Estimated by a model fitted to DFT

| Crystal | Functional | Remark | Result |
|---|---|---|---|
| Hf₂Ge(101) on top of tetragonal ZrO₂(100) | ML-predicted r2SCAN+rVV10 | this method failed a lab check: work of separation | work of separation per unit area 1.8 J/m^2 |
| P6422 TaSi2(10-11) on Im-3m Na(110) | ML-predicted r2SCAN+rVV10 | - | work of separation per unit area 1.32 J/m^2 |
| Pt₂B(0001) on top of cubic C(111) | ML-predicted r2SCAN+rVV10 | this method failed a lab check: work of separation | work of separation per unit area 4.37 J/m^2 |
| NiSi(001) on top of Ni(111) | ML-predicted r2SCAN+rVV10 | - | work of separation per unit area 4.03 J/m^2 |
| SrF₂(111) on top of TlInSe₂(100) | ML-predicted r2SCAN+rVV10 | - | work of separation per unit area 0.25 J/m^2 |
| Nb₂AlC(0001) on top of hexagonal NbN(10-11) | ML-predicted r2SCAN+rVV10 | - | work of separation per unit area 4.45 J/m^2 |
| Mo₃Te₄(10-11) on top of CuInO₂(01-12) | ML-predicted r2SCAN+rVV10 | this method failed a lab check: work of separation | work of separation per unit area 0.53 J/m^2 |
| Pt₂Si(101) on top of Ag₂O(100) | ML-predicted r2SCAN+rVV10 | this method failed a lab check: work of separation | work of separation per unit area 2.01 J/m^2 |
| Cmmm BiTi8O7(010) on R-3m Sr2NI(10-14) | ML-predicted r2SCAN+rVV10 | this method failed a lab check: work of separation | work of separation per unit area 0.73 J/m^2 |
| P6/mmm LaZn5(10-10) on Pnma Co2Si(101) | ML-predicted r2SCAN+rVV10 | - | work of separation per unit area 3.23 J/m^2 |
| P-4m2 InGaAs2(100) [zincblende (110)] on Pnma SrGd2O4(001) | ML-predicted r2SCAN+rVV10 | - | work of separation per unit area 0.64 J/m^2 |
| P4/mmm FePt(001) on P63/mmc Ta4AlC3(0001) | ML-predicted r2SCAN+rVV10 | - | work of separation per unit area 5.8 J/m^2 |
| TiGe₂(111) on top of Zr₅Al₃C(10-11) | ML-predicted r2SCAN+rVV10 | - | work of separation per unit area 3.4 J/m^2 |
| MgAg(100) on top of Cd₂GeAs₄(001) | ML-predicted r2SCAN+rVV10 | this method failed a lab check: work of separation | work of separation per unit area 1.09 J/m^2 |
| Mo₂GaC(10-12) on top of CaSO₄(001) | ML-predicted r2SCAN+rVV10 | this method failed a lab check: work of separation | work of separation per unit area 0.61 J/m^2 |
| InGaN₂(010) [wurtzite (10-10)] on top of ZnO(0001)B | ML-predicted r2SCAN+rVV10 | - | work of separation per unit area 2.27 J/m^2 |
| Au(111) on top of MgNb₂O₆(100) | ML-predicted r2SCAN+rVV10 | this method failed a lab check: work of separation | work of separation per unit area 0.73 J/m^2 |
| Y₅Si₃(0001) on top of In(101) | ML-predicted r2SCAN+rVV10 | - | work of separation per unit area 2.12 J/m^2 |
| KF(100) on top of BaAl₂O₄(0001) | ML-predicted r2SCAN+rVV10 | - | work of separation per unit area 1.07 J/m^2 |
| HfMo₂(111) on top of Sr₂ZnN₂(001) | ML-predicted r2SCAN+rVV10 | this method failed a lab check: work of separation | work of separation per unit area 2.23 J/m^2 |
| Nb₃Te(100) on top of Ru₅Si₃(010) | ML-predicted r2SCAN+rVV10 | - | work of separation per unit area 4.56 J/m^2 |
| PtAl(110) on top of Ba₃MgNb₂O₉(11-20) | ML-predicted r2SCAN+rVV10 | this method failed a lab check: work of separation | work of separation per unit area 1.56 J/m^2 |
| NaTmS₂(10-14) on top of Bi₂TeO₆(010) | ML-predicted r2SCAN+rVV10 | - | work of separation per unit area 1.23 J/m^2 |
| TiGe₂(111) on top of Nb₃B₂(100) | ML-predicted r2SCAN+rVV10 | - | work of separation per unit area 3.79 J/m^2 |
| Pd₂Ge(10-10) on top of BaNb₇O₉(001) | ML-predicted r2SCAN+rVV10 | - | work of separation per unit area 1.4 J/m^2 |
| Pd₂B(101) on top of SrHg(110) | ML-predicted r2SCAN+rVV10 | - | work of separation per unit area 2.27 J/m^2 |
| Ta(110) on Sc2Si2O7(110) (thortveitite structure) | ML-predicted r2SCAN+rVV10 | this method failed a lab check: a work of adhesion's change between two substrates | interface separation energy 1.58 J/m^2 |
| Ga(010) coating on Ni₂B(112) | ML-predicted r2SCAN+rVV10 | this method has passed no lab check, and failed one on pairs that react | interface separation energy 3.22 J/m^2 |
| In₂O₃(100) on top of Bi₁₂GeO₂₀(100) | ML-predicted r2SCAN+rVV10 | - | work of separation per unit area 1.25 J/m^2 |
| TiIr₃(110) on top of ZnAl₂O₄(110) | ML-predicted r2SCAN+rVV10 | this method failed a lab check: work of separation | work of separation per unit area 2.3 J/m^2 |
| Pa(110) on top of Fe₄N(111) | ML-predicted r2SCAN+rVV10 | - | work of separation per unit area 4.48 J/m^2 |
| RbSmO₂(10-14) on top of BaWO₄(112) | ML-predicted r2SCAN+rVV10 | - | work of separation per unit area 0.79 J/m^2 |